A fitted model's guesses for real and hypothetical materials (not calculations).

With ML-DFT-r2SCAN, we obtain for LaAg4Zn2 (space group I4/mmm) an absorption of a small sphere in water (400 to 700 nm) of 19.9 μm²/μm³. Calculations on tetragonal Ni₄Pd₄Cu (space group I4mm) with ML-DFT-r2SCAN yield an absorption of a small sphere in water (400 to 700 nm) of 16.3 μm²/μm³. With ML-DFT-r2SCAN, we obtain for hexagonal Ti₂Si₃Ru (space group P6₃/mmc) an absorption of a small sphere in water (400 to 700 nm) of 12.8 μm²/μm³. With ML-DFT-r2SCAN, we obtain for HfAu4Zn2 (space group R-3m) an absorption of a small sphere in water (400 to 700 nm) of 20.4 μm²/μm³. With ML-DFT-r2SCAN, we obtain for Cu6Ag5 (space group Fdd2) an absorption of a small sphere in water (400 to 700 nm) of 30.5 μm²/μm³. Calculations on orthorhombic YSc₂ (space group Imma) with ML-DFT-r2SCAN yield an absorption of a small sphere in water (400 to 700 nm) of 19.6 μm²/μm³. Calculations on tetragonal Sc₄CoPd₃Bi₄ (space group P4/nbm) with ML-r2SCAN+rVV10 yield an absorption of a small sphere in water (400 to 700 nm) of 12.2 μm²/μm³. With ML-DFT-r2SCAN, we obtain for SnAuBi (space group P-62m) an absorption of a small sphere in water (400 to 700 nm) of 10.2 μm²/μm³. Calculations on monoclinic Hf₄Sc₃Po₆S₂ (space group P2₁/m) with ML-DFT-r2SCAN yield an absorption of a small sphere in water (400 to 700 nm) of 13.8 μm²/μm³. With ML-DFT-r2SCAN, we obtain for rhombohedral W₄Sn₃N (space group R3̄m) an absorption of a small sphere in water (400 to 700 nm) of 12.0 μm²/μm³. With ML-DFT-r2SCAN, we obtain for orthorhombic TiNb₂Pt (space group Ama2) an absorption of a small sphere in water (400 to 700 nm) of 11.1 μm²/μm³. Calculations on trigonal Y₃As₂P (space group P3̄m1) with ML-DFT-r2SCAN yield an absorption of a small sphere in water (400 to 700 nm) of 11.6 μm²/μm³. With ML-DFT-r2SCAN, we obtain for monoclinic In₃ScAg₄ (space group C2/c) an absorption of a small sphere in water (400 to 700 nm) of 14.0 μm²/μm³. Calculations on Cu6Ni7GePt2 (space group I-4m2) with ML-DFT-r2SCAN yield an absorption of a small sphere in water (400 to 700 nm) of 17.9 μm²/μm³. With ML-DFT-r2SCAN, we obtain for Ir3Rh2Ga2 (space group C2/m) an absorption of a small sphere in water (400 to 700 nm) of 10.9 μm²/μm³. With ML-DFT-r2SCAN, we obtain for monoclinic SrBi₄As₂C₂ (space group C2/m) an absorption of a small sphere in water (400 to 700 nm) of 11.1 μm²/μm³. Calculations on Sr2CdIn5Bi3Sb2 (space group P1) with ML-r2SCAN+rVV10 yield an absorption of a small sphere in water (400 to 700 nm) of 12.7 μm²/μm³. With ML-DFT-r2SCAN, we obtain for orthorhombic CaNi₅Si₃ (space group Cmcm) an absorption of a small sphere in water (400 to 700 nm) of 21.7 μm²/μm³. Calculations on hexagonal BaNi₃Ag₂ (space group P6/mmm) with ML-DFT-r2SCAN yield an absorption of a small sphere in water (400 to 700 nm) of 18.7 μm²/μm³. Calculations on tetragonal Zr₂CoTa₈ (space group P4/mmm) with ML-DFT-r2SCAN yield an absorption of a small sphere in water (400 to 700 nm) of 14.9 μm²/μm³. With ML-DFT-r2SCAN, we obtain for TiZnIn3Ga2Au3 (space group Fm-3m) an absorption of a small sphere in water (400 to 700 nm) of 10.8 μm²/μm³. Calculations on hexagonal UMgIn (space group P6̄2m) with ML-DFT-r2SCAN yield an absorption of a small sphere in water (400 to 700 nm) of 15.8 μm²/μm³. Calculations on tetragonal CaAsPS (space group P4/nmm) with ML-DFT-r2SCAN yield an absorption of a small sphere in water (400 to 700 nm) of 19.5 μm²/μm³. With ML-DFT-r2SCAN, we obtain for orthorhombic La₈Y₃Co₄Ag₁₁Pt₈ (space group Pmmm) an absorption of a small sphere in water (400 to 700 nm) of 19.4 μm²/μm³. With ML-DFT-r2SCAN, we obtain for triclinic ZrScBiAs (space group P1) an absorption of a small sphere in water (400 to 700 nm) of 11.7 μm²/μm³. Calculations on tetragonal LaSr₃Pt₄ (space group P4/mmm) with ML-DFT-r2SCAN yield an absorption of a small sphere in water (400 to 700 nm) of 20.1 μm²/μm³. With ML-DFT-r2SCAN, we obtain for Sc6Ni5Ru (space group Cmmm) an absorption of a small sphere in water (400 to 700 nm) of 18.8 μm²/μm³. With ML-DFT-r2SCAN, we obtain for orthorhombic Tm₆RuZn₅ (space group Cmmm) an absorption of a small sphere in water (400 to 700 nm) of 15.3 μm²/μm³. Calculations on rhombohedral Ag₃Al₄ (space group R3̄m) with ML-DFT-r2SCAN yield an absorption of a small sphere in water (400 to 700 nm) of 7.62 μm²/μm³. With ML-DFT-r2SCAN, we obtain for tetragonal AlHfO (space group P4/nmm) an absorption of a small sphere in water (400 to 700 nm) of 17.4 μm²/μm³. Calculations on tetragonal Sr₂NiPN (space group P4/mmm) with ML-DFT-r2SCAN yield an absorption of a small sphere in water (400 to 700 nm) of 24.9 μm²/μm³. Calculations on tetragonal Mg₂Rh₂Ni (space group P4/mbm) with ML-DFT-r2SCAN yield an absorption of a small sphere in water (400 to 700 nm) of 16.1 μm²/μm³.